C17H13ClN4O (space group P-1)
functional: ML-DFT (r2SCAN)
m_h*: 9.1 m₀

C14H15NO2 (space group P-42m)
functional: ML-DFT (r2SCAN)
electronic contribution to the dielectric constant from r2SCAN: 2.71

PbBr2 (space group #62), lead diffusion via vacancies, ion charge: 2, path: the easiest
functional: ML-HSE06 on a learned potential's paths
migration energy ΔE_m: 1.09 eV

Mo2SeO3(11-20) (space group #156)
functional: an ML model of the study of adsorption in HSE06+D4 (starting from r2SCAN+rVV10's structures)
CO adsorption energy (HSE06+D4): -1.89 eV

NbMoCrB2(101) (space group #127)
functional: ML-DFT (r2SCAN)
surface energy γ: 3.34 J m⁻²

Zn0.5Cd0.25Mg0.25S0.6875Se0.3125/In0.25Al0.75As on GaAs(110)
functional: ML-HSE06 with spin–orbit coupling
remark: this method failed a lab check
CBO (second layer relative to the first layer): 0.25 eV

amorphous Ga0.41Hf0.31Ge0.28Ox
functional: ML-r2SCAN+rVV10
remark: a learned potential made the glass
elastic modulus: 107 GPa

Hg2GeSiP4(102) (space group #121)
functional: an ML model of the study of adsorption in HSE06+D4 (starting from r2SCAN's structures)
hydrogen adsorption energy E_ads at the HSE06-D4 level: -0.73 eV